Surrogate-model predictions

We ran estimated r²SCAN+rVV10 on orthorhombic V3B4(001) on top of tetragonal silver indium sulfide (101) (remark: this method failed a lab check: work of separation) and found that its separation work is 2.2 J m-2.

We ran estimated r²SCAN+rVV10 on orthorhombic gadolinium scandate (001) on top of tetragonal AlInAs2(100) [zincblende (110)] and found that its separation work is 2 J m-2.

When 413 MAX phase AlTi4N3(0001) on top of cubic LaZn(111) is calculated with estimated r²SCAN+rVV10, the separation work is 3 J m-2.

When trigonal IrGe4(10-10) on top of orthorhombic LaRh(010) is calculated with estimated r²SCAN+rVV10, the separation work is 2.4 J m-2.

We ran estimated r²SCAN+rVV10 on cubic iridium(111) on top of cubic FeNi3(100) and found that its separation work is 5.3 J m-2.

We ran estimated r²SCAN+rVV10 on P63/mcm Nb5N6(10-12) on R-3c AlF3(01-12) (remark: this method failed a lab check: work of separation) and found that its separation work is 1.1 J m-2.

When cubic rubidium auride oxide (110) on top of cubic scandium oxide (110) is calculated with estimated r²SCAN+rVV10, the separation work is 1 J m-2.

When monoclinic Ni3Sn4(100) on top of cubic hafnium carbide (100) is calculated with estimated r²SCAN+rVV10, the separation work is 2.6 J m-2.

When 3C-Ag(111) on top of trigonal neodymium oxysulfide (0001) is calculated with estimated r²SCAN+rVV10 (remark: this method failed a lab check: work of separation), the separation work is 0.8 J m-2.

We ran estimated r²SCAN+rVV10 on cadmium(0001) deposited on Ta-terminated tantalum diboride (0001) (remark: this method has passed no lab check, and failed one on pairs that react) and found that its ideal work of separation (W_sep) is 3.1 J m-2.

We ran estimated r²SCAN+rVV10 on tetragonal Cr5B3(101) on top of cubic MgAu(110) and found that its separation work is 2.8 J m-2.

We ran estimated r²SCAN+rVV10 on Pnma Cr3C2(101) on Pm-3m SmRh(110) and found that its separation work is 3.2 J m-2.

We ran estimated r²SCAN+rVV10 on cubic cesium bromide (100) on top of cubic gallium antimonide (100) and found that its separation work is 0.6 J m-2.

When Cmcm ZrSi(010) on Pm-3m SrTiO3(110) is calculated with estimated r²SCAN+rVV10 (remark: this method failed a lab check: work of separation), the separation work is 1.2 J m-2.

We ran estimated r²SCAN+rVV10 on delafossite PtCoO2(01-12) on top of monoclinic Ta2Te3(20-1) and found that its separation work is 0.8 J m-2.

When P63/mmc Ti2AlC(0001) on Fm-3m InTe(111) is calculated with estimated r²SCAN+rVV10, the separation work is 2.8 J m-2.